According to ML-r²SCAN+rVV10, amorphous Si72B28 oxide (remark: a learned potential made the glass) has a formation energy of -2.9 eV/atom.

According to an ML model of a dielectric-dependent hybrid+SOC, β-Al1.5In0.5O3/β-Ga2O3 on β-Al0.75In0.5Ga0.75O3(−201) (remark: this method failed a lab check) has an electron barrier from the first layer into the second of -1.1 eV.

At the ML-DFT-r2SCAN level, a neutral Na vacancy in Na8As2Te (R-3m) (Na-rich) shows a defect formation energy of 1.3 eV.

At the ML-r²SCAN+rVV10 level, Ti3Ga2Te6IrPd3 (P1) shows an estimated band gap of 0.0 eV.